A fitted model's guesses for possibly hypothetical materials (not simulated directly):

[ML-r2SCAN] PdCuInY2 (P-3m1): longitudinal wave velocity = 4.18 km s⁻¹
[ML-r2SCAN+rVV10] C11H13PO (P21): longitudinal wave velocity = 3.50 km s⁻¹
[ML-r2SCAN] Ag4NiCa5 (P4/mmm): longitudinal wave velocity = 3.72 km s⁻¹
[ML-r2SCAN] Fe4Ni5Ag (P4/mmm): longitudinal wave velocity = 5.55 km s⁻¹